Within ML-r2SCAN, YCo2Sn2 (space group I4/mmm) is found to have a reflectance at 650 nm of 43.4 %.

Within ML-r2SCAN, Lu2MnBi2Pd (space group P4/mbm) is found to have a reflectance at 650 nm of 47.6 %.

Within ML-r2SCAN, RhPd2Pt2 (space group R-3m) is found to have a reflectance at 650 nm of 76.8 %.

Within ML-r2SCAN, CuGa (space group P4/nmm) is found to have a reflectance at 650 nm of 72.1 %.

Within ML-r2SCAN, Co2Al2Si (space group Pmmn) is found to have a reflectance at 650 nm of 48.9 %.

Sr2Pt3Ga4Sb (space group P-4m2) was studied in ML-r2SCAN, where its reflectance at 650 nm equals 61.8 %.

Within ML-r2SCAN, Sr12Pd6Ag (space group Im-3) is found to have a reflectance at 650 nm of 55.9 %.

Within ML-r2SCAN, LaZn7Cu2Pd3Au10 (space group Fmmm) is found to have a reflectance at 650 nm of 71.4 %.

Within ML-r2SCAN, RhPt8 (space group I4/mmm) is found to have a reflectance at 650 nm of 76.8 %.

Within ML-r2SCAN, Mg2Ag7CaSb2 (space group P4/mnc) is found to have a reflectance at 650 nm of 58.8 %.

Sr2Cr3SnN3 (space group I4/mcm) was studied in ML-r2SCAN, where its reflectance at 650 nm equals 39.3 %.

Within ML-r2SCAN+rVV10, IrSnAs (space group C2/m) is found to have a reflectance at 650 nm of 44.9 %.